At the ML-r2SCAN level, amorphous silver-antimony-selenium (13 at.% Ag, 11 at.% Sb and 76 at.% Se) (remark: a learned potential made the glass) shows a static dielectric constant of 19. According to ML-r2SCAN+rVV10 with HSE06 band edges, Sb(01-15) [R-3m] on CaS(100) [Fm-3m] (remark: this method failed a lab check) has an electron barrier of 2.0 eV. At the ML-r2SCAN level, a neutral Va_{Ca} center in BiAu6Ca2 (space group P-3, #147) (Ca-rich) shows a formation energy of 3.2 eV. According to ML-r2SCAN+rVV10 with HSE06 band edges, V2GaC(0001) [P6_3/mmc] on MgSe(100) [Fm-3m] (remark: this method failed a lab check) has an electron barrier of -0.3 eV. According to ML-HSE06, a Cl_{Bi} center in Bi4O4I3Cl (space group Amm2, #38) (remark: further charges may be stable) has a transition level above valence band (0/-1) of 1.2 eV. At the ML-r2SCAN+rVV10 with HSE06 band edges level, Al(100) [Fm-3m] on Y2SiO5(11-1) [C2/c] (remark: this method failed a lab check) shows an electron barrier of 1.8 eV. At the ML-r2SCAN+rVV10 level, Fm-3m Pt(111) on P4/mcc NbTe4(100) (remark: this method failed a lab check) shows a work of separation of 1.7 J/m². At the ML-r2SCAN+rVV10 with HSE06 band edges level, Pb(001) on CaF2(111) (fluorite structure) shows an electron barrier of 3.7 eV. At the ML-r2SCAN level, MoMn3Se6 (space group R-3, #148) shows a predicted band gap of 0.0 eV. At the ML-HSE06 level, FeScSrO4 (space group Pnma, #62) shows a predicted band gap of 3.4 eV. According to ML-HSE06, In on Hg's site in HgCd3Te4 (space group I-42m) (remark: further charges may be stable) has a transition level above valence band (0/-1) of 1.4 eV. According to ML-r2SCAN, the (310) Zr2N surface (space group P4_2/mnm, #136) has a surface energy of 2.2 J/m2.